Machine-learning estimates, not calculations

We ran ML-estimated r²SCAN+rVV10 on a film of YRh2(110) (Fd-3m) on TiO2(101) (I41/amd) (remark: this method failed a lab check: work of separation) and found that its work of separation is 1.93 J/m². We ran ML-estimated r²SCAN+rVV10 on a film of ZnAl2O4(110) (Fd-3m) on CaF2(110) (Fm-3m) and found that its work of separation is 1.24 J/m².